Surrogate-model predictions

estimated r2SCAN+rVV10 run on monoclinic Nb2Se(001) on a tetragonal TaAs(001) substrate finished: work per unit area to separate the interface into two free surfaces = 3.02 J/m^2
estimated r2SCAN+rVV10 run on A15 W(110) on a bixbyite Dy2O3(110) substrate (remark: this method failed a lab check: work of separation) finished: work per unit area to separate the interface into two free surfaces = 2.53 J/m^2
estimated r2SCAN+rVV10 run on orthorhombic Nb3B4(001) on a monoclinic Ta2Se3(10-1) substrate finished: work per unit area to separate the interface into two free surfaces = 2.05 J/m^2
estimated r2SCAN+rVV10 run on hexagonal LaGa2(10-12) on an orthorhombic Pd7Se4(010) substrate finished: work per unit area to separate the interface into two free surfaces = 2.76 J/m^2
estimated r2SCAN+rVV10 run on R-3m TlErS2(0001) on P63/mmc YCuO2(10-10) finished: work per unit area to separate the interface into two free surfaces = 0.31 J/m^2
estimated r2SCAN+rVV10 run on hexagonal Hf2S(10-12) on a fcc Cu(111) substrate finished: work per unit area to separate the interface into two free surfaces = 3.28 J/m^2
estimated r2SCAN+rVV10 run on hexagonal ZnO(10-10) on an orthorhombic SrCaSn(100) substrate finished: work per unit area to separate the interface into two free surfaces = 1.7 J/m^2
estimated r2SCAN+rVV10 run on palmierite-type Ba3V2O8(01-12) on an orthorhombic CaSnO3(100) substrate finished: work per unit area to separate the interface into two free surfaces = 1.19 J/m^2
estimated r2SCAN+rVV10 run on rhombohedral AgScO2(0001) on a SiC(111)A [F-43m] substrate finished: work per unit area to separate the interface into two free surfaces = 2.45 J/m^2
estimated r2SCAN+rVV10 run on t-ZrO2(001) on a SiC(110) [F-43m] substrate finished: work per unit area to separate the interface into two free surfaces = 2.89 J/m^2
estimated r2SCAN+rVV10 run on tetragonal Ta4N5(001) on a cubic KCl(100) substrate (remark: this method failed a lab check: work of separation) finished: work per unit area to separate the interface into two free surfaces = 0.56 J/m^2
estimated r2SCAN+rVV10 run on Pm-3m TmTl(111) on R-3c ScBO3(10-14) (remark: this method failed a lab check: work of separation) finished: work per unit area to separate the interface into two free surfaces = 1.29 J/m^2
estimated r2SCAN+rVV10 run on hexagonal AuSn(0001) on a B35 CoSn(10-10) substrate finished: work per unit area to separate the interface into two free surfaces = 2.46 J/m^2
estimated r2SCAN+rVV10 run on orthorhombic CaTiO3(001) on a cubic PbTe(110) substrate finished: work per unit area to separate the interface into two free surfaces = 0.49 J/m^2
estimated r2SCAN+rVV10 run on TaN(11-20) [P-62m] on a tetragonal NbRu(101) substrate finished: work per unit area to separate the interface into two free surfaces = 4.01 J/m^2
estimated r2SCAN+rVV10 run on monoclinic CuAl(10-1) on a β-TeO3(0001) substrate (remark: this method failed a lab check: work of separation) finished: work per unit area to separate the interface into two free surfaces = 4.83 J/m^2